Machine-learning estimates, not calculations

- diamond cubic Si [Fd-3m], Cu interstitial as a nearest neighbour of one S atom in place of a host Si atom: ML-HSE06 (remark: shallow levels aren't counted) (+1/0) level measured from the valence band maximum 0.83 eV
- zinc-blende GaSb [F-43m], nearest-neighbour configuration of the As-on-Ga substitution and S at a site normally held by Sb: ML-estimated HSE06 (remark: shallow levels aren't counted) transition level above valence band (+1/-1) 0.73 eV
- 4H-SiC [P63mc], F on C's site next to Lu on C's site: ML-estimated HSE06 (remark: shallow levels aren't counted) (+2/+1) level measured from the valence band maximum 1.36 eV
- monoclinic ZrO2 [P21/c], Re_Zr substitutional defect and substitutional Li on the Zr site side by side: ML-estimated HSE06 (remark: shallow levels aren't counted) +3/+2 thermodynamic level (from VBM) 0.51 eV
- HfO2 [Pca21], Re substituting for Hf paired with the Be_Hf substitutional defect at nearest-neighbour distance: ML-predicted HSE06 (remark: shallow levels aren't counted) (+3/+1) level measured from the valence band maximum 0.86 eV
- diamond, substitutional Re on the C sublattice paired with Sn on the C site: estimated HSE06 (remark: shallow levels aren't counted) transition level above valence band (+2/+1) 2.11 eV
- cubic Y2O3, Mg on Y's site next to interstitial H: ML-predicted HSE06 (remark: shallow levels aren't counted) (+1/0) level measured from the valence band maximum 0.64 eV
- A-type La2O3, C_La substitutional defect immediately neighbouring interstitial Cu: ML-predicted HSE06 (remark: shallow levels aren't counted) thermodynamic +4/+3 level above the valence band 0.48 eV
- α-Al2O3, boron replacing an aluminum atom next to a lanthanum atom occupying an aluminum site: ML-estimated HSE06 (remark: shallow levels aren't counted) transition level above valence band (0/-2) 7.16 eV
- wurtzite GaN, In_Ga-V_Ga complex: surrogate HSE06 (remark: shallow levels aren't counted) ε(+1/0) referenced to the valence band edge 0.69 eV
- β-Ga2O3, In on Ga's site next to Li on Ga's site: estimated HSE06 (remark: shallow levels aren't counted) ε(0/-1) above the valence band maximum 1.36 eV
- wurtzite AlN, vacancy on the aluminum site beside iron on the aluminum site: ML-estimated HSE06 (remark: shallow levels aren't counted) location of ε(-2/-3) above the valence band edge 2.89 eV
- wurtzite ZnO, nearest-neighbour configuration of the Sn_Zn substitutional defect and substitutional Be on the Zn site: ML-estimated HSE06 (remark: shallow levels aren't counted) ε(+1/0) above the valence band maximum 2.51 eV
- zinc-blende ZnSe, nearest-neighbour configuration of Cd substituting for Zn and one Ta atom in place of a host Zn atom: estimated HSE06 (remark: shallow levels aren't counted) 0/-1 level relative to the VBM 2.38 eV
- zinc-blende ZnS [F-43m], nearest-neighbour configuration of the Ni_i defect and a single Be interstitial: ML-predicted HSE06 (remark: shallow levels aren't counted) transition level above valence band (+3/+2) 0.33 eV
- zinc-blende ZnTe, complex of a carbon atom occupying a tellurium site and a Ta_Zn substitution: ML-HSE06 (remark: shallow levels aren't counted) ε(+1/-1) referenced to the valence band edge 0.08 eV
- HfZrO4 [Pc], O_Zr substitution beside iron on the hafnium site, an ordered alloy: surrogate HSE06 (remark: shallow levels aren't counted) transition level for -4/-5 relative to the VBM 4.45 eV
- sinoite (Si2N2O), nearest-neighbor pair of Cl substituting for O and Al replacing a Si atom: ML-predicted HSE06 (remark: shallow levels aren't counted) +1/0 thermodynamic level (from VBM) 0.15 eV
- 2H-WS2, 1NN complex of Y substituting for W with a single P atom replacing W: ML-predicted HSE06 (remark: shallow levels aren't counted) E(-2/-3) − E_VBM 1.28 eV
- beta-Si3N4 [P63/m], Al on the Si sublattice adjacent to Ag on the Si sublattice: surrogate HSE06 (remark: shallow levels aren't counted) ε(-2/-3) above the valence band maximum 2.66 eV
- α-quartz SiO2, interstitial O atom with interstitial Na as its nearest neighbour: ML-HSE06 (remark: shallow levels aren't counted) (0/-1) level measured from the valence band maximum 3.26 eV
- anatase TiO2, complex of a beryllium atom occupying a titanium site and a sulfur atom occupying an oxygen site: ML-predicted HSE06 (remark: shallow levels aren't counted) transition level above valence band (+6/+4) 1.32 eV
- alpha-quartz GeO2, Cu_i-H_i pair: ML-HSE06 (remark: shallow levels aren't counted) +2/0 level relative to the VBM 3.32 eV
- bulk hexagonal BN, scandium atom occupying a boron site beside silver replacing a boron atom: surrogate HSE06 (remark: shallow levels aren't counted) ε(-1/-2) above the valence band maximum 3.12 eV